{"compound": "nickel indium germanide (Ni3In2Ge)", "space_group": "P6/mmm, #191", "method": "ML-r2SCAN, from the Fermi surface", "direction-averaged plasma frequency [eV]": 5.24}
{"compound": "Tb3U2N6", "space_group": "I4/mmm", "method": "ML-DFT (r2SCAN)", "plasma frequency [eV]": 1.98}
{"compound": "rhodium nickel antimonide (RhNi6Sb)", "space_group": "Pmm2, #25", "method": "ML-DFT (r2SCAN)", "plasma frequency [eV]": 3.63}
{"compound": "ScZr3Pt4", "space_group": "Pm", "method": "ML-DFT (r2SCAN)", "plasma frequency [eV]": 3.08}
{"compound": "Ta-Ti-Co-Sn compound TaTi7Co2Sn6", "space_group": "P1, #1", "method": "ML-DFT (r2SCAN)", "plasma frequency [eV]": 1.42}
{"compound": "Zr-Rh-Zn compound Zr3Rh4Zn", "space_group": "R-3m, #166", "method": "ML-DFT (r2SCAN)", "plasma frequency [eV]": 4.06}
{"compound": "Zr3Rh2ZnIn3", "space_group": "P-62m", "method": "ML-DFT (r2SCAN)", "plasma frequency [eV]": 2.65}
{"compound": "Sc5Ga2Ag3Bi2Sb", "space_group": "F-43m, #216", "method": "ML-DFT (r2SCAN)", "plasma frequency [eV]": 2.26}
{"compound": "Mg-Rh-Al compound Mg2Rh3Al", "space_group": "Cmmm, #65", "method": "ML-DFT (r2SCAN)", "plasma frequency [eV]": 6.24}
{"compound": "Nb4VGa5", "space_group": "P4/mmm", "method": "ML-DFT (r2SCAN)", "plasma frequency [eV]": 4.53}
{"compound": "La-Mg-Ag compound LaMg9Ag2", "space_group": "I41/amd, #141", "method": "ML-DFT (r2SCAN)", "plasma frequency [eV]": 2.98}
{"compound": "Ag-Pt-Zn compound Ag2PtZn2", "space_group": "C2/m, #12", "method": "ML-DFT (r2SCAN)", "plasma frequency [eV]": 7.06}
{"compound": "cadmium bismuth antimonide (CdBiSb)", "space_group": "P-1, #2", "method": "ML-DFT (r2SCAN)", "plasma frequency [eV]": 4.67}
{"compound": "Sr-Zn-Ag-Ga compound SrZnAg2Ga", "space_group": "Imm2, #44", "method": "ML-DFT (r2SCAN)", "plasma frequency [eV]": 5.46}
{"compound": "Ca-Zn-In compound CaZn2In", "space_group": "Fm-3m, #225", "method": "ML-DFT (r2SCAN)", "plasma frequency [eV]": 7.03}
{"compound": "B4Mo3Ir8Au3", "space_group": "Cm", "method": "ML-DFT (r2SCAN)", "plasma frequency [eV]": 3.30}